Calculated results with some random noise added

{"formula": "alpha-Al2O3", "sg": "R-3c", "case": "single Ga atom replacing Al adjacent to the La_Al substitutional defect", "xc": "approximate HSE06", "E_B (neutral) [eV]": 0.24}
{"formula": "HfZrO4", "sg": "Pc", "case": "F substituting for O next to Si replacing a Hf atom, an ordered alloy", "xc": "approximate HSE06", "remark": "some electrons of F_O–Si_Hf(-2) may be the host's own", "charge transition level (-1/-2) below the conduction band minimum [eV]": 0.5}
{"formula": "CuAu-I ordered InGaAs2", "sg": "P-4m2", "case": "substitutional Be on the Ga site with the Si-on-In substitution as its nearest neighbour, an ordered alloy", "xc": "approximate HSE06", "binding energy (Fermi level at mid-gap) [eV]": -0.07}
{"formula": "monoclinic HfO2", "case": "N on O's site next to N on O's site", "xc": "approximate HSE06", "position of the +2/+1 level above the VBM [eV]": 2.69}
{"formula": "h-BN", "case": "O at a site normally held by N adjacent to the Mg-on-B substitution", "xc": "approximate HSE06", "ε(0/-1) above the valence band maximum [eV]": 4.94}
{"formula": "tetragonal SrTiO3", "sg": "I4/mcm", "case": "La in place of one Sr atom next to a Nb_Ti substitution", "xc": "approximate HSE06", "remark": "sensitive to the host's soft mode; the perfect host can distort, which the reference lacks", "binding energy associated with La_Sr(+1) + Nb_Ti(+1) → La_Sr–Nb_Ti(+2) [eV]": -0.53}
{"formula": "hexagonal La2O3", "case": "H_i-O_i complex", "xc": "approximate HSE06", "remark": "the host may rearrange around H_i–O_i(-3); H_i–O_i(-3) may not be converged", "energy lowering upon pairing, H_i(-1) + O_i(-2) → H_i–O_i(-3) [eV]": 0.2}
{"formula": "wurtzite AlN", "case": "Hf on Al's site next to Li on Al's site", "xc": "approximate HSE06", "remark": "at or just beyond a band edge in HSE06", "transition level above valence band (-1/-2) [eV]": 5.85}
{"formula": "α-quartz SiO2", "case": "H_i interstitial beside a vacant Si site", "xc": "approximate HSE06", "remark": "v_Si–H_i(-1) may not be converged", "pair binding energy for a Fermi level at mid-gap [eV]": 4.32}
{"formula": "zinc-blende GaAs", "case": "substitutional Se on the As site with Be on the Ga sublattice as its nearest neighbour", "xc": "approximate HSE06", "binding energy of the complex formed via Be_Ga(-1) + Se_As(+1) → Be_Ga–Se_As(0) [eV]": 0.13}
{"formula": "C-type Sc2O3", "case": "vacant O site beside a Zr atom occupying a Sc site", "xc": "approximate HSE06", "E_B (neutral) [eV]": 0.9}
{"formula": "bulk 2H-WS2", "case": "nearest-neighbour configuration of an empty W lattice site and Nb at a site normally held by W", "xc": "approximate HSE06", "remark": "Nb_W–v_W(-3) may not be converged", "fixed-charge binding energy for Nb_W(-1) + v_W(-2) → Nb_W–v_W(-3) [eV]": -0.9}
{"formula": "monoclinic Ga2O3", "case": "substitutional Be on the Ga site and substitutional Be on the Ga site side by side", "xc": "approximate HSE06", "remark": "the host may rearrange around Be_Ga–Be_Ga(+2); the host may rearrange around Be_Ga–Be_Ga(+1)", "transition level above valence band (+2/+1) [eV]": 0.21}
{"formula": "bixbyite Y2O3", "case": "nearest-neighbour configuration of Ca at a site normally held by Y and a single N atom replacing O", "xc": "approximate HSE06", "neutral complex dissociation energy [eV]": 1.39}
{"formula": "4H-SiC", "case": "B on C's site next to F on C's site", "xc": "approximate HSE06", "binding energy (positive if they attract) (Fermi level at the valence band's top) [eV]": 0.79}
{"formula": "rutile GeO2", "sg": "P42/mnm", "case": "nearest-neighbour pair of the H_i defect and the O monovacancy", "xc": "approximate HSE06", "remark": "the atom fills the vacancy", "charge-neutral pair binding energy [eV]": 1.39}
{"formula": "zinc-blende ZnS", "sg": "F-43m", "case": "Na on Zn's site next to Na on Zn's site", "xc": "approximate HSE06", "binding energy of the complex formed via Na_Zn(-1) + Na_Zn(-1) + 2 h⁺ → Na_Zn–Na_Zn(0) [eV]": 1.51}
{"formula": "wurtzite ZnO", "sg": "P63mc", "case": "Na_Zn-S_O pair", "xc": "approximate HSE06", "remark": "a level of Na_Zn may be missing", "energy gain upon Na_Zn(-1) + S_O(0) → Na_Zn–S_O(-1) [eV]": -0.37}
{"formula": "diamond cubic Si", "sg": "Fd-3m", "case": "complex of a single P atom replacing Si and an extra C atom between lattice sites at nearest-neighbour separation", "xc": "approximate HSE06", "binding energy of the complex formed via P_Si(+1) + C_i(-1) + e⁻ → P_Si–C_i(-1) [eV]": 1.41}
{"formula": "zinc-blende AlAs", "sg": "F-43m", "case": "C atom occupying an As site next to the Al vacancy", "xc": "approximate HSE06", "remark": "C_As–v_Al can rearrange into a lower defect", "-1/-2 level, VBM-referenced [eV]": 1.67}
{"formula": "bixbyite In2O3", "sg": "Ia-3", "case": "N occupying one O site next to the Mg_In substitutional defect", "xc": "approximate HSE06", "remark": "the host may rearrange around Mg_In–N_O(+4); the host may rearrange around Mg_In(+1); N_O(+5) may not be converged", "binding energy for E_F pinned at the host's own trapped hole's level [eV]": 2.04}